Surrogate-model predictions

cubic Sc2O3 [Ia-3], S substituting for O paired with a Sr atom occupying a Sc site; ML-predicted HSE06 (remark: shallow levels aren't counted); ε(+1/-1) measured down from the conduction band edge: 3.39 eV
3C-SiC, Bi on C's site next to Cl on Si's site; ML-HSE06 (remark: shallow levels aren't counted); transition level below conduction band (+4/+3): 2.19 eV